Q: What does ML-r²SCAN give for Na5PSe4F2 in Amm2?
A: The predicted band gap is 1.8 eV.

Task: estimate the ML-r²SCAN result for TaNbGa6 in I-42m.
Answer: predicted band gap 0.0 eV

Q: What does ML-r²SCAN give for TaMoIr2 in Pa-3?
A: The predicted band gap is 0.0 eV.

Q: What does ML-r²SCAN give for Cu9Ni3Ir6Ru13 in P4/n?
A: The predicted band gap is 0.0 eV.